Approximate values: calculated results with some random noise added.

The band offset CBM(β-Ga2O3) − CBM(β-In0.25Ga1.75O3) that approximate dielectric-dependent hybrid + spin-orbit coupling assigns to the junction between β-(In0.125Ga0.875)2O3 and β-Ga2O3 grown on β-Al0.5In0.25Ga1.25O3(−201) is -0.09 eV.
Note that the approximate dielectric-dependent hybrid + spin-orbit coupling band offset CBM(β-Al1.25Ga0.75O3) − CBM(β-Al0.75In0.25GaO3) for the junction between β-Al0.75In0.25GaO3 and β-(Al0.625Ga0.375)2O3 grown on β-Ga2O3(010) is about 0.78 eV.
The approximate HSE06 + spin-orbit coupling band offset CBM(In0.0625Al0.625Ga0.3125N) − CBM(Al0.5625Ga0.4375N) for the junction between AlGaN (56.25% Al) and In0.0625Al0.625Ga0.3125N grown on GaN(0001) is -0.09 eV.
Applied to the junction between Al0.875Ga0.125As0.9375P0.0625 and GaAs grown on GaAs(001), approximate HSE06 + spin-orbit coupling gives the band offset CBM(GaAs) − CBM(Al0.875Ga0.125As0.9375P0.0625) as -0.08 eV.
For a system consisting of GaN/In0.125Al0.5625Ga0.3125N on GaN(0001), the approximate HSE06 + spin-orbit coupling band offset CBM(In0.125Al0.5625Ga0.3125N) − CBM(GaN) is about 0.15 eV.
Method: approximate dielectric-dependent hybrid + spin-orbit coupling; property: band offset CBM(BiAl0.5Lu0.5O3) − CBM(BiScO3); structure: the junction between BiScO3 and BiAl0.5Lu0.5O3 grown on BiAl0.5Lu0.5O3(001) (remark: this method failed a lab check: barrier for electrons); value: -0.2 eV.
Next is the junction between InP and In0.125Al0.75Ga0.125As grown on InP(001), where approximate HSE06 + spin-orbit coupling puts the band offset CBM(In0.125Al0.75Ga0.125As) − CBM(InP) at 0.07 eV.
Within approximate HSE06 + spin-orbit coupling, the band offset CBM(InAs) − CBM(GaP0.1875Sb0.8125) for GaP0.1875Sb0.8125/InAs on GaP0.1875Sb0.8125(110) comes to -0.97 eV.
Approximate HSE06 + spin-orbit coupling puts the band offset CBM(ZnSe) − CBM(Zn0.5Cd0.5S) for Zn0.5Cd0.5S/ZnSe on ZnSe(001) at about 0.47 eV.
Note that the approximate HSE06 + spin-orbit coupling band offset CBM(In0.3125Ga0.6875As0.5625Sb0.4375) − CBM(Al0.5625Ga0.4375Sb) for the junction between AlGaSb (56.25% Al) and In0.3125Ga0.6875As0.5625Sb0.4375 grown on InAs(001) is about -0.92 eV.
Note that the approximate HSE06 + spin-orbit coupling band offset CBM(Al0.0625Ga0.9375As0.4375Sb0.5625) − CBM(Al0.75Ga0.25As0.5625Sb0.4375) for the junction between Al0.75Ga0.25As0.5625Sb0.4375 and Al0.0625Ga0.9375As0.4375Sb0.5625 grown on InP(001) is -0.5 eV.
